Source of all values: a machine-learned model estimating the named method's output, not calculations or measurements. Some random noise has been added.

The ML-HSE06 result for the binding energy (positive if they attract) (between neutral defects) of Br on Si's site next to Y on Ge's site in zinc-blende SiGe (F-43m, an ordered alloy) is 3.2 eV.
Method: ML-HSE06; property: binding energy Eb for neutral pair from neutral constituents (energy cost of separating the pair); structure: the S_Si-Ca_Si associate in zinc-blende Si0.5Ge0.5 (ordered mixed crystal); value: 1.8 eV.
The entry for the complex formed when a single Ti interstitial joins a vacancy whose nearest neighbours include four Be in Si (remark: all defects neutral) records the ML-HSE06 interstitial-to-cluster binding energy as 2.0 eV.
For the dopant-decorated vacancy P3V in diamond cubic Si with the Nb interstitial attached, the incremental binding energy (separate cluster and interstitial minus the combined complex, all neutral) at the ML-HSE06 level of theory is about 2.4 eV.
In this work, the incremental binding energy (separate cluster and interstitial minus the combined complex, all neutral) for the defect in diamond-cubic Ge (Fd-3m) made by adding an extra Pt atom between lattice sites to a dopant-vacancy complex of composition Al3V at the ML-HSE06 level is about 4.3 eV.
In the ML-HSE06 description of a vacancy with three Mg on neighbouring lattice sites in diamond cubic Si (Fd-3m) after capturing interstitial Cl, the incremental binding energy (separate cluster and interstitial minus the combined complex, all neutral) is about 4.1 eV.
For Bi on Si's site next to vanadium on Ge's site in zinc-blende SiGe (F-43m, an ordered alloy), ML-HSE06 gives the binding energy (positive if they attract) (between neutral defects) as about 1.3 eV.
Applied to Cu on Ge's site next to F on Si's site in zinc-blende SiGe (F-43m, an ordered alloy), ML-HSE06 gives the E_bind (neutral pair from neutral constituents, energy released on pairing) as about 1.93 eV.
For the Se–Ru complex (Se$_{\mathrm{Si}}$–Ru$_{\mathrm{Si}}$) in zinc-blende Si$_{0.5}$Ge$_{0.5}$ (F-43m, chemically ordered alloy), we find the ML-HSE06 association energy for neutral pair from neutral constituents (positive means attraction) to be about 1.36 eV.
Next is the W-As pair (W_i–As_Si) in diamond cubic silicon (Fd-3m, cubic), where ML-HSE06 puts the binding energy (positive if they attract) (between neutral defects) at about 0.4 eV.
Note on Mn on Ge's site next to interstitial Cu in zinc-blende SiGe (F-43m, an ordered alloy): binding energy E_b (neutral pair from neutral constituents, positive means attraction) with ML-HSE06 is 1.91 eV.
This section concerns the Ru-Ta pair (Ru_{Ge}–Ta_{i}) in diamond-cubic germanium, whose binding energy (positive if they attract) (between neutral defects) in ML-HSE06 is 2.1 eV.
Based on ML-HSE06, the complex binding energy for neutral pair from neutral constituents (energy released on pairing) for the (Zr_Si + Ag_Ge) complex in zinc-blende SiGe (ordered alloy) is estimated at 1.5 eV.
Next is a substitutional aluminum impurity neighboring nickel in an interstitial position in Si, where ML-HSE06 puts the binding energy (positive if they attract) (between neutral defects) at 1.6 eV.
Method: ML-HSE06; property: E$_{bind}$ for neutral pair from neutral constituents (positive if bound); structure: the Mn–P complex (Mn$_{\mathrm{i}}$–P$_{\mathrm{Ge}}$) in diamond-cubic germanium; value: 1.12 eV.
With exchange and correlation described by ML-HSE06, the binding energy for neutral pair from neutral constituents (positive means attraction) for a vacancy of Ge next to Fe on Ge's site in diamond-cubic Ge (Fd-3m) is about 1.70 eV.
